## monoclinic AlZn2CuNb2 [C2/m, No. 12]
ML-DFT-r2SCAN results
plasma energy in r2SCAN: 3.2 eV

## ScRh2InSi [P4/nmm]
ML-DFT-r2SCAN results
plasma frequency: 4.1 eV

## trigonal Ir6La2Si [P-3m1, No. 164]
ML-DFT-r2SCAN results
plasma frequency: 3.3 eV

## triclinic Se2Au5Ge2 [P-1, No. 2]
ML-DFT-r2SCAN results
plasma frequency: 3.2 eV

## tetragonal Co3Hf4As8 [P-4m2, No. 115]
ML-DFT-r2SCAN results
plasma frequency: 3.8 eV

## tetragonal Bi3Pt4CaSr2 [P-4m2, No. 115]
ML-DFT-r2SCAN results
plasma frequency: 3.3 eV

## Cu3SnO5 [P63/mmc]
ML-r2SCAN+rVV10 results
plasma frequency: 1.4 eV

## monoclinic AgY2La [C2/m, No. 12]
ML-DFT-r2SCAN results
plasma frequency: 2.3 eV

## Zn3Ir2Pt3 [Immm]
ML-DFT-r2SCAN results
plasma frequency: 4.7 eV

## orthorhombic Y3Ge2S [Immm, No. 71]
ML-DFT-r2SCAN results
plasma frequency: 3.4 eV

## rhombohedral Ir23Co3Fe16Be2 [R3m, No. 160]
ML-DFT-r2SCAN results
plasma frequency: 3.3 eV

## Dy6Co2Al [Immm]
ML-DFT-r2SCAN results
plasma frequency: 1.6 eV

## rhombohedral Pd8V2Si [R-3m, No. 166]
ML-DFT-r2SCAN results
plasma frequency: 2.6 eV

## orthorhombic IrPt2La2 [Pmmm, No. 47]
ML-DFT-r2SCAN results
plasma frequency: 3.5 eV

## orthorhombic PtLa2Ge3 [Pmm2, No. 25]
ML-DFT-r2SCAN results
plasma frequency: 3.0 eV

## YBeP [I4/mmm]
ML-DFT-r2SCAN results
plasma frequency: 3.5 eV